Q: What does ML-r2SCAN with HSE06 band edges give for the Li interstitial in rhodium tin sulfide (RhSnS) (P2$_1$/c) (under the most favorable growth conditions for the defect) (remark: further charges may be stable)?
A: The formation energy with Fermi level at valence band top (charge 0) is 1.26 eV.

Task: estimate the ML-r2SCAN meta-GGA result for Ca2Pd2Cu (C2/c).
Answer: daylight through a 10 nm film 37.2 %

Q: What does ML-r2SCAN+rVV10 give for Pd (111) bonded to ε-TaN-structured TaN (10−11) (remark: this method failed a lab check)?
A: The work of adhesion (at most twice the metal's surface energy) is 3.74 J/m².

Task: estimate the ML-r2SCAN meta-GGA result for a neutral vanadium-site vacancy in nickel vanadium selenide (NiV$_2$Se$_4$) (P-6m2) (V-rich regime).
Answer: unrelaxed formation energy 3.32 eV

Task: estimate the ML-r2SCAN meta-GGA result for Ca3BeO4 (Pmn21).
Answer: largest clamped film e31f 1.70 C/m²

Task: estimate the ML-r2SCAN meta-GGA result for Zr$_5$TaRh$_4$ intermetallic (P4/mmm).
Answer: permittivity at 633 nm (ε1) -6.5

Task: estimate the ML-r2SCAN shifted to the HSE06 gap result for scandium molybdate (Sc$_2$Mo$_3$O$_{12}$) (C2/c).
Answer: birefringence at long wavelengths 0.072

Q: What does ML-r2SCAN meta-GGA give for strontium silver erbium sulfide (SrAgErS$_3$) (Ama2)?
A: The electron polaron binding is 55 meV.